A fitted model's guesses for materials that may not exist (not calculations):

Calculations on barium magnesium telluride (BaMgTe₂) [Pna2₁, no. 33] with ML-r2SCAN and r2SCAN+rVV10 yield an ε_∞ of 5.35.

With ML-r2SCAN, we obtain for Cs₄ZnTeSe₂ [P4̄m2, no. 115] a high-frequency dielectric constant ε_∞ (r2SCAN) of 4.06.

Calculations on hafnium tin oxide (Hf₇SnO₁₆) [I4̄m2, no. 119] with ML-r2SCAN yield an ε_∞ of 4.66.

Calculations on calcium chromium oxide (Ca₃CrO₆) [Cmc2₁, no. 36] with ML-r2SCAN yield an ε_∞ of 4.01.

With ML-r2SCAN, we obtain for Ag₅Rh₅Se₆S₄ [P2₁, no. 4] a high-frequency dielectric constant ε_∞ (r2SCAN) of 16.5.

With ML-r2SCAN, we obtain for mercury magnesium fluoride (HgMgF₄) [P4/mmm, no. 123] a high-frequency dielectric constant ε_∞ (r2SCAN) of 2.63.

Calculations on Rb2NaInF6 [Fm-3m] with ML-HSE06 yield an ε_∞ of 2.05.

Calculations on GdTeF [P4/nmm, no. 129] with ML-HSE06 yield an ε_∞ of 7.27.